Surrogate-model predictions

| Formula | Space group | System | Functional | Remark | Result |
|---|---|---|---|---|---|
| AlAs | F-43m | Cl on the As site paired with a As vacancy, q = +3, zinc-blende | surrogate HSE06 | - | migration barrier 2.44 eV |
| diamond | - | nearest-neighbor pair of interstitial Ni and Pd in place of one C atom | ML-estimated HSE06 | - | neutral-state association energy 2.66 eV |
| diamond cubic silicon | Fd-3m | defect pair of H at an interstitial site and vanadium at an interstitial site | surrogate HSE06 | - | binding energy (positive if they attract) (Fermi level at mid-gap) 1.48 eV |
| monoclinic HfO2 | P21/c | Ca on Hf's site next to interstitial Mn | ML-predicted HSE06 | shallow levels aren't counted | thermodynamic charge transition level (0/-1) from the valence band 3.3 eV |
| WSe2 | P63/mmc | -1 state of H in interstitial configuration, bulk 2H | surrogate HSE06 | - | rate-limiting migration barrier 0.72 eV |
| MgO | Fm-3m | migration of interstitial Y, rock-salt, charge +3 | ML-predicted r2SCAN | - | rate-limiting migration barrier 3.17 eV |
| wurtzite ZnO | - | N_O–V_O complex in charge state -1 | surrogate HSE06 | - | migration barrier 2.84 eV |
| rutile TiO2 | - | Se_O substitutional defect directly beside substitutional Y on the Ti site | estimated HSE06 | - | neutral-state association energy 0.61 eV |
| β-Si3N4 | - | Fe_Si-H_i complex | ML-estimated HSE06 | shallow levels aren't counted | -1/-3 charge-state transition energy above the VBM 4.65 eV |
| h-BN | - | C_N-Cu_i complex | ML-HSE06 | - | binding energy in the neutral charge state 3.98 eV |
| cubic BAs | F-43m | phosphorus substituting for arsenic paired with sulfur replacing an arsenic atom | ML-HSE06 | shallow levels aren't counted | transition level above valence band (+1/-1) 1.68 eV |
| Si2N2O | Cmc21 | Ca_Si-Zn_Si complex | estimated HSE06 | shallow levels aren't counted | transition level above valence band (+1/0) 0.56 eV |